InAl3P4 [P-43m, cubic], silicon on the phosphorus site | ML-HSE06 hybrid DFT (remark: further charges may be stable) | acceptor level (0/-1) above Ev 0.63 eV
Ba4ScV3O12 [Im-3m, cubic], (100)-oriented surface | ML-r2SCAN meta-GGA | electron work function 2.68 eV
a-Ta0.42Nb0.33Ga0.25Ox | ML-r2SCAN meta-GGA (remark: a learned potential made the glass) | static dielectric constant 16.5
Ta2Nb2C3S2 [R3m, rhombohedral], (01-12)-oriented surface | ML-r2SCAN meta-GGA | electron work function 4.31 eV